Machine-learning estimates (not calculations):

crystal; symmetry; system; theory; remark; VBM depth below vacuum [eV]
HoBe₃As₃; P6₃mc, no. 186; (10-10)-oriented surface; ML-r²SCAN; 4f levels left out; 4.48
La₅C₂I₉; P-1, no. 2; (111)-oriented surface; ML-r²SCAN; -; 4.68
Zn₂PI; Pnma, no. 62; (011)-oriented surface; ML-r2SCAN+rVV10; -; 5.73
Ca2MgWO6; I4/m; (103) surface; ML-r2SCAN+U; -; 6.32